Machine-learning estimates, not calculations

compound; method; remark; work of separation W_sep [J/m²]
P63/mmc GaSe(0001) on Pnma LaRhO3(110); ML-predicted r2SCAN+rVV10; -; 0.47
P4/mbm Ta₃B₂(100) on I-42d CuInS₂(101); ML-predicted r2SCAN+rVV10; this method failed a lab check: work of separation; 2.77